Li12La3HoSe12 in P-3m1 was studied in ML-DFT-r2SCAN, where its Tr(κL)/3 of the isotopically pure material at 300 K (BTE, r2SCAN functional) equals 3.13 W/m-K.
Within ML-DFT-r2SCAN, Zn2S3O8 in C2/c (at 300 K) is found to have a kL (no isotope scattering) of 1.34 W/m-K.
Within ML-DFT-r2SCAN, monoclinic Na3ScPu2S6 in C2/m, monoclinic (temperature: 300) is found to have a Tr(κL)/3 of the isotopically pure material at 300 K (BTE, r2SCAN functional) of 2.79 W/m-K.
Within ML-DFT-r2SCAN, monoclinic Mn2ZrSe4 in Cm, monoclinic (temp. 300 K) is found to have a kL (no isotope scattering) of 1.33 W/m-K.
KZnAsO4 in Imma was studied in ML-DFT-r2SCAN, where its Tr(κL)/3 of the isotopically pure material at 300 K (BTE, r2SCAN functional) equals 1.74 W/m-K.
Within ML-r²SCAN+rVV10, monoclinic K2CaThSe4 in P2/m, monoclinic is found to have a Tr(κL)/3 of the isotopically pure material at 300 K (BTE, r2SCAN functional) of 2.74 W/m-K.
hexagonal ordered Al0.875Ga0.125Zn2AgO4 in P6_3, hexagonal (temp. 300 K) was studied in ML-r²SCAN+rVV10, where its kL (no isotope scattering) equals 3.15 W/m-K.
triclinic Ba7Sb2Te4 in P1, triclinic was studied in ML-DFT-r2SCAN, where its Tr(κL)/3 of the isotopically pure material at 300 K (BTE, r2SCAN functional) equals 1.11 W/m-K.
cubic S23Ga6 in Fm-3m, cubic (temp. 300 K) was studied in ML-DFT-r2SCAN, where its kL (no isotope scattering) equals 1.17 W/m-K.
Within ML-r²SCAN+U, triclinic ScMnO(PO4) in P-1, triclinic (temp. 300 K) is found to have a kL (no isotope scattering) of 3.7 W/m-K.
Zn3VSe2S2 in Cmm2 (at 300 K) was studied in ML-DFT-r2SCAN, where its kL (no isotope scattering) equals 10.4 W/m-K.
Within ML-DFT-r2SCAN, tetragonal Cu2FeBS4 in I-42m, tetragonal (temperature: 300) is found to have a Tr(κL)/3 of the isotopically pure material at 300 K (BTE, r2SCAN functional) of 9.6 W/m-K.
Within ML-DFT-r2SCAN, trigonal Na3Sn2GeP3 in P31m, trigonal is found to have a Tr(κL)/3 of the isotopically pure material at 300 K (BTE, r2SCAN functional) of 1.95 W/m-K.
VFe(PO4)(OH) in P-1 (at 300 K) was studied in ML-r²SCAN+U, where its kL (no isotope scattering) equals 6.9 W/m-K.
RbLuCdTe3S2 in P-1 was studied in ML-DFT-r2SCAN, where its Tr(κL)/3 of the isotopically pure material at 300 K (BTE, r2SCAN functional) equals 0.61 W/m-K.
Within ML-DFT-r2SCAN, orthorhombic BaLu2CdO5 in Pnma, orthorhombic (temp. 300 K) is found to have a kL (no isotope scattering) of 3.12 W/m-K.
monoclinic BaOS in Cc, monoclinic (temp. 300 K) was studied in ML-r²SCAN+rVV10, where its kL (no isotope scattering) equals 1.84 W/m-K.
cubic BaRaHf2S6 in Pa-3, cubic was studied in ML-r²SCAN+rVV10, where its Tr(κL)/3 of the isotopically pure material at 300 K (BTE, r2SCAN functional) equals 1.45 W/m-K.
Te2Se3 in C2 (temperature: 300) was studied in ML-r²SCAN+D4, where its Tr(κL)/3 of the isotopically pure material at 300 K (BTE, r2SCAN functional) equals 1.24 W/m-K.
Within ML-r²SCAN+rVV10, monoclinic Cs4Sn2As4S9 in C2, monoclinic (temp. 300 K) is found to have a kL (no isotope scattering) of 0.34 W/m-K.
tetragonal Al2In3GaAs3P3 in P4_1, tetragonal was studied in ML-DFT-r2SCAN, where its Tr(κL)/3 of the isotopically pure material at 300 K (BTE, r2SCAN functional) equals 19.8 W/m-K.
tetragonal Ag2MgSiTe4 in I-4, tetragonal (temp. 300 K) was studied in ML-r²SCAN+rVV10, where its kL (no isotope scattering) equals 0.83 W/m-K.
trigonal SrSbAsO6 in P-31c, trigonal (temp. 300 K) was studied in ML-DFT-r2SCAN, where its kL (no isotope scattering) equals 9.9 W/m-K.
LiMnSe2 in Pnnm (at 300 K) was studied in ML-r²SCAN+rVV10, where its kL (no isotope scattering) equals 2.43 W/m-K.
Rb4Hf3Te7S in Pbcn (at 300 K) was studied in ML-r²SCAN+rVV10, where its kL (no isotope scattering) equals 0.57 W/m-K.
orthorhombic RaTiNbSe4 in Pbcm, orthorhombic (temperature: 300) was studied in ML-DFT-r2SCAN, where its Tr(κL)/3 of the isotopically pure material at 300 K (BTE, r2SCAN functional) equals 1.80 W/m-K.
Cs4Sr2Sn2I9Br3 in P-62c (temperature: 300) was studied in ML-r²SCAN+rVV10, where its Tr(κL)/3 of the isotopically pure material at 300 K (BTE, r2SCAN functional) equals 0.277 W/m-K.
Within ML-DFT-r2SCAN, monoclinic Cs2RuH8 in C2/c, monoclinic (temperature: 300) is found to have a Tr(κL)/3 of the isotopically pure material at 300 K (BTE, r2SCAN functional) of 1.00 W/m-K.
rhombohedral Ra7LuMg21InO31 in R3m, rhombohedral was studied in ML-DFT-r2SCAN, where its Tr(κL)/3 of the isotopically pure material at 300 K (BTE, r2SCAN functional) equals 3.13 W/m-K.
Within ML-DFT-r2SCAN, orthorhombic ScZr2O4N in Cmcm, orthorhombic (temp. 300 K) is found to have a kL (no isotope scattering) of 11.9 W/m-K.
trigonal InGaSiTeSe in P3m1, trigonal (temp. 300 K) was studied in ML-r²SCAN+rVV10, where its kL (no isotope scattering) equals 11.4 W/m-K.
monoclinic RhV2O5 in C2/c, monoclinic (temp. 300 K) was studied in ML-r²SCAN+U, where its kL (no isotope scattering) equals 12.6 W/m-K.